# Machine-learning estimates for known or invented materials (not calculations)

We ran ML-r²SCAN shifted to the HSE06 gap on Br8 Cd1 Li6 (space group Fm-3m) and found that its ideal solar cell efficiency for a 0.5 μm thick absorber with direct absorption only is 0.0 %.
When Ba8 Bi8 Ge8 Ni1 Pd7 (space group P4/nmm) is calculated with ML-r²SCAN+rVV10, the minimum unscreened plasma energy over polarizations is 0.67 eV.
We ran ML-r2SCAN on Al3 Ga1 Hf1 Ni1 (space group Cmcm) and found that its imaginary dielectric function ε_2 (interband only) at 1.5 eV is 30.7.
When Sr-terminated orthorhombic perovskite-type SrZrO3 (101) covered by Tl (0001) is calculated with ML-r²SCAN+rVV10 (remark: this method failed a lab check), the contact angle is 75 deg.